Learned estimates of DFT results for known or invented materials (not simulated directly):

YCuMgSe3 (space group Cmcm) by ML-r2SCAN -> shear modulus 26.4 GPa
KIn5P4Te2 (space group I-4m2) by ML-r2SCAN -> shear modulus 21.3 GPa
Li2Al3O4N (space group I-4m2) by ML-r2SCAN -> shear modulus 75 GPa
Rh2ZrS5 (space group Cmcm) by ML-r2SCAN+rVV10 -> shear modulus 25.9 GPa
Zr2Pd2GaSb (space group I-42d) by ML-r2SCAN -> shear modulus 58 GPa
Cd2V3F10 (space group I4/mcm) by ML-r2SCAN+U -> shear modulus 30.2 GPa
Pb4CdFe5 (space group I4/m) by ML-r2SCAN+rVV10 -> shear modulus 23.5 GPa
ZrCoNi2 (space group P4/mmm) by ML-r2SCAN -> shear modulus 87 GPa
RuAl3Au4 (space group I4/mmm) by ML-r2SCAN -> shear modulus 42.4 GPa
BiSb (space group I4mm) by ML-r2SCAN+rVV10 -> shear modulus 20.1 GPa
Si3PdAl4 (space group Pmmm) by ML-r2SCAN -> shear modulus 35.5 GPa
CsBi9SeS13 (space group P21/m) by ML-r2SCAN+rVV10 -> shear modulus 16.6 GPa
ZnPtGa4 (space group Cmcm) by ML-r2SCAN -> shear modulus 31.6 GPa
CaYMgGa (space group F-43m) by ML-r2SCAN -> shear modulus 30.9 GPa
Si6As8Se3 (space group P31m) by ML-r2SCAN+rVV10 -> shear modulus 20.7 GPa
Ba3Mg4Al2Zn2Pt2 (space group R-3) by ML-r2SCAN -> shear modulus 16.6 GPa